A machine-learned model estimated all of the following values to approximate the stated functional; they are not calculations or measurements. Some random noise has been added.

The ML-predicted HSE06 value of the defect binding energy (pair and separate parts all uncharged, positive means bound) for one Si atom in place of a host Se atom as a nearest neighbour of S at a site normally held by Se in monolayer MoSe2 is 0.2 eV.
Applied to a single Al atom replacing Ge and the Pd_i defect side by side in SiGe, ordered as zinc blende (the real alloy is random), ML-predicted HSE06 gives the pair binding energy (energy of the isolated neutral defects minus that of the neutral pair) as 1.5 eV.
Modelling S at an interstitial site at the junction of ScGe and Si(001) (remark: an idealized interface) with ML-predicted r2SCAN, one finds that the interface segregation energy is -2.6 eV.
If ML-predicted r2SCAN+rVV10 is used for the Y(0001)/rock salt-type MgO(001) interface with N at an areal density of 14.2 nm^-2 (remark: this method failed a lab check: a work of adhesion's change between two substrates), the resulting relaxed work of separation (impurity left on the energetically preferred surface) is about 0.3 J/m².
At the ML-predicted r2SCAN+rVV10 level, the relaxed work of separation (cost per unit area of detaching the film, with the impurity on the more favourable face) for the Sn(100)/YF3(001) (β-YF3 structure) interface after the addition of a sheet density of 5.7e14 F atoms per cm² (remark: this method failed a lab check: a work of adhesion's change between two substrates) is about 1.00 J/m2.
In the ML-predicted HSE06 description of the nearest-neighbour configuration of Si on the O sublattice and interstitial Co in α-Al2O3, the binding energy (neutral pair relative to its separate neutral parts, positive if bound) is 5.70 eV.
